CdTe/CdxMg1−xTe (x = 0.875) on a (110) CdTe substrate | ML-HSE06 with spin–orbit coupling (remark: this method failed a lab check) | valence band offset of CdTe with respect to Cd0.875Mg0.125Te: 0.08 eV
In0.25Ga0.75As0.1875Sb0.8125/In0.3125Al0.6875As0.75Sb0.25 on a (001) GaSb substrate | ML-HSE06 with spin–orbit coupling (remark: this method failed a lab check) | valence band offset of In0.25Ga0.75As0.1875Sb0.8125 with respect to In0.3125Al0.6875As0.75Sb0.25: 0.50 eV
Al0.6875Ga0.3125As0.5625P0.4375/Si0.03125Ge0.96875 on GaAs(001) | ML-HSE06 with spin–orbit coupling (remark: this method failed a lab check) | valence band offset of Al0.6875Ga0.3125As0.5625P0.4375 with respect to Si0.03125Ge0.96875: -1.16 eV
AlxGa1−xAs (x = 0.9375)/Al0.5Ga0.5As0.625Sb0.375 on a (001) In0.5625Ga0.4375As substrate | ML-HSE06 with spin–orbit coupling (remark: this method failed a lab check) | valence band offset of Al0.9375Ga0.0625As with respect to Al0.5Ga0.5As0.625Sb0.375: -0.50 eV
InAs1−xSbx (x = 0.5)/In0.3125Al0.375Ga0.3125Sb on a (001) InP substrate | ML-HSE06 with spin–orbit coupling (remark: this method failed a lab check) | valence band offset of InAs0.5Sb0.5 with respect to In0.3125Al0.375Ga0.3125Sb: -0.11 eV
MgTe/Zn0.3125Cd0.6875Se0.125Te0.875 on ZnTe(110) | ML-HSE06 with spin–orbit coupling (remark: this method failed a lab check) | valence band offset of MgTe with respect to Zn0.3125Cd0.6875Se0.125Te0.875: -0.65 eV
Al0.6875Ga0.3125As0.375Sb0.625/In0.75Ga0.25P on InAs(001) | ML-HSE06 with spin–orbit coupling (remark: this method failed a lab check) | valence band offset of Al0.6875Ga0.3125As0.375Sb0.625 with respect to In0.75Ga0.25P: 0.35 eV
InxGa1−xSb (x = 0.625)/In0.6875Al0.3125As0.625Sb0.375 on a (001) In0.375Al0.625Sb substrate | ML-HSE06 with spin–orbit coupling (remark: this method failed a lab check) | valence band offset of In0.625Ga0.375Sb with respect to In0.6875Al0.3125As0.625Sb0.375: 0.33 eV
ZnxMg1−xTe (x = 0.3125)/CdxMg1−xTe (x = 0.25) on a (001) CdTe substrate | ML-HSE06 with spin–orbit coupling (remark: this method failed a lab check) | valence band offset of Zn0.3125Mg0.6875Te with respect to Cd0.25Mg0.75Te: 0.11 eV
In0.125Ga0.875As0.5P0.5/AlxGa1−xP (x = 0.875) on a (001) GaAs0.25P0.75 substrate | ML-HSE06 with spin–orbit coupling (remark: this method failed a lab check) | valence band offset of In0.125Ga0.875As0.5P0.5 with respect to Al0.875Ga0.125P: 0.93 eV
InxGa1−xAs (x = 0.8125)/ZnTe on a (001) In0.625Al0.375As substrate | ML-HSE06 with spin–orbit coupling (remark: this method failed a lab check) | valence band offset of In0.8125Ga0.1875As with respect to ZnTe: 0.00 eV
InAs/GaAs on a (001) InAs substrate | ML-HSE06 with spin–orbit coupling (remark: this method failed a lab check) | valence band offset of InAs with respect to GaAs: -0.31 eV
Al0.1875Ga0.8125As0.125Sb0.875/Si1−xSnx (x = 0.0625) on a (001) AlAs substrate | ML-HSE06 with spin–orbit coupling (remark: this method failed a lab check) | valence band offset of Al0.1875Ga0.8125As0.125Sb0.875 with respect to Si0.9375Sn0.0625: 0.87 eV
Al0.875Ga0.125As0.25P0.6875Sb0.0625/Al0.25Ga0.75As0.8125Sb0.1875 on a (001) InP substrate | ML-HSE06 with spin–orbit coupling (remark: this method failed a lab check) | valence band offset of Al0.875Ga0.125As0.25P0.6875Sb0.0625 with respect to Al0.25Ga0.75As0.8125Sb0.1875: -0.49 eV
AlAs/GaAs1−xPx (x = 0.375) on a (110) Ge substrate | ML-HSE06 with spin–orbit coupling (remark: this method failed a lab check) | valence band offset of AlAs with respect to GaAs0.625P0.375: -0.47 eV
InP/Zn0.25Cd0.3125Mg0.4375S0.75Se0.25 on a (001) InP substrate | ML-HSE06 with spin–orbit coupling (remark: this method failed a lab check) | valence band offset of InP with respect to Zn0.25Cd0.3125Mg0.4375S0.75Se0.25: 1.00 eV